Estimates for ideal, clean interfaces

- Pnnm CuSe₂(101) on top of Fm-3m Cu(111): surrogate r²SCAN+rVV10 work of separation 1.79 J/m²
- Pm-3m YPt₃(100) on top of Pna2₁ ZnGeN₂(100): surrogate r²SCAN+rVV10 (remark: this method failed a lab check: work of separation) work of separation 2.57 J/m²